Machine-learning estimates for materials that may not exist:

Q: What does ML-r2SCAN+rVV10 give for AgSc5S8 in F-43m, #216 (at 300 K)?
A: The phonon thermal conductivity of the isotopically pure crystal is 3.1 W m⁻¹ K⁻¹.

Q: What does ML-DFT-r2SCAN give for Rb2AsTe2 in C2/m, #12 (at 300 K)?
A: The phonon thermal conductivity of the isotopically pure crystal is 0.4 W m⁻¹ K⁻¹.

Task: estimate the ML-DFT-r2SCAN result for MgZnS2 in Pnma.
Answer: directionally averaged lattice thermal conductivity κl at 300 K for a monoisotopic composition (Peierls–Boltzmann equation, r2SCAN) 7 W m⁻¹ K⁻¹

Task: estimate the ML-DFT-r2SCAN result for YAgSe2 in P-3m1, #164 (at 300 K).
Answer: phonon thermal conductivity of the isotopically pure crystal 0.9 W m⁻¹ K⁻¹

Task: estimate the ML-DFT-r2SCAN result for ZnMnN2 in P3m1, #156 (temperature: 300).
Answer: directionally averaged lattice thermal conductivity κl at 300 K for a monoisotopic composition (Peierls–Boltzmann equation, r2SCAN) 17 W m⁻¹ K⁻¹

Q: What does ML-DFT-r2SCAN give for Li3TbAs2 in P-3m1, #164 (at 300 K)?
A: The phonon thermal conductivity of the isotopically pure crystal is 4 W m⁻¹ K⁻¹.

Q: What does ML-DFT-r2SCAN give for MnZnSi2Ag4Se8 in C2/c, #15?
A: The directionally averaged lattice thermal conductivity κl at 300 K for a monoisotopic composition (Peierls–Boltzmann equation, r2SCAN) is 0.4 W m⁻¹ K⁻¹.

Task: estimate the ML-DFT-r2SCAN result for BaBe2Sb2 in P-3m1, #164 (temperature: 300).
Answer: directionally averaged lattice thermal conductivity κl at 300 K for a monoisotopic composition (Peierls–Boltzmann equation, r2SCAN) 13 W m⁻¹ K⁻¹

Q: What does ML-r2SCAN+U give for BaTh(BO3)2 in R-3 (at 300 K)?
A: The phonon thermal conductivity of the isotopically pure crystal is 1.6 W m⁻¹ K⁻¹.

Task: estimate the ML-DFT-r2SCAN result for Mg2Sn3O8 in P6_3mc, #186 (temperature: 300).
Answer: directionally averaged lattice thermal conductivity κl at 300 K for a monoisotopic composition (Peierls–Boltzmann equation, r2SCAN) 12 W m⁻¹ K⁻¹

Task: estimate the ML-DFT-r2SCAN result for La2TiO5 in C2/c, #15 (at 300 K).
Answer: phonon thermal conductivity of the isotopically pure crystal 1.9 W m⁻¹ K⁻¹

Task: estimate the ML-DFT-r2SCAN result for MgAs2Te4 in R-3m.
Answer: directionally averaged lattice thermal conductivity κl at 300 K for a monoisotopic composition (Peierls–Boltzmann equation, r2SCAN) 1.4 W m⁻¹ K⁻¹

Task: estimate the ML-DFT-r2SCAN result for Gd3As3N2O13 in Cmcm (at 300 K).
Answer: phonon thermal conductivity of the isotopically pure crystal 2.2 W m⁻¹ K⁻¹

Task: estimate the ML-DFT-r2SCAN result for LaGePO6 in P2_1/m, #11 (temperature: 300).
Answer: directionally averaged lattice thermal conductivity κl at 300 K for a monoisotopic composition (Peierls–Boltzmann equation, r2SCAN) 4 W m⁻¹ K⁻¹

Q: What does ML-r2SCAN+rVV10 give for Hf2Mg8Zn2S15 in P-1, #2 (temperature: 300)?
A: The directionally averaged lattice thermal conductivity κl at 300 K for a monoisotopic composition (Peierls–Boltzmann equation, r2SCAN) is 2.2 W m⁻¹ K⁻¹.

Q: What does ML-DFT-r2SCAN give for Nb2SiO7 in P4/mbm, #127?
A: The directionally averaged lattice thermal conductivity κl at 300 K for a monoisotopic composition (Peierls–Boltzmann equation, r2SCAN) is 10 W m⁻¹ K⁻¹.